Machine-learning estimates, not calculations

[ML-r2SCAN+rVV10] Fm-3m VH2(111) grown on Im-3m Nb(111): work of separation = 3.23 J/m²
[ML-r2SCAN+rVV10] Im-3m Ir3Ge7(100) on R32 Ni3Se2(10-11): work of separation = 1.69 J/m²
[ML-r2SCAN+rVV10] Ni(111) in contact with NiGe(111) (remark: this method has passed no lab check, and failed one on pairs that react): work of separation = 3.48 J/m²
[ML-r2SCAN+rVV10] Cmc21 MoP2(111) grown on P63/mmc La(0001): work of separation = 2.89 J/m²
[ML-r2SCAN+rVV10] I41md TaP(001) on P63/mmc SrAgP(10-10) (remark: this method failed a lab check: work of separation): work of separation = 2.27 J/m²
[ML-r2SCAN+rVV10] P42/mnm MgH2(110) grown on I-42m Ag2BaGeS4(001): work of separation = 0.66 J/m²
[ML-r2SCAN+rVV10] I-4 Ni3P(110) grown on Fm-3m BaSe(100) (remark: this method failed a lab check: work of separation): work of separation = 0.91 J/m²
[ML-r2SCAN+rVV10] P63/mmc Tb(0001) grown on Cmcm Hf3AlN(001): work of separation = 2.9 J/m²
[ML-r2SCAN+rVV10] P21/m ZrSe3(001) grown on F-43m ZnTe(110): work of separation = 0.21 J/m²
[ML-r2SCAN+rVV10] P42/mnm RuO2(101) grown on P63/mmc Ta2AlC(0001): work of separation = 5.32 J/m²
[ML-r2SCAN+rVV10] Cmcm InVO4(010) grown on I41/amd ZrSiO4(100): work of separation = 2.27 J/m²
[ML-r2SCAN+rVV10] R-3 BaSnF6(01-12) grown on Fd-3m Gd2Ti2O7(110): work of separation = 0.89 J/m²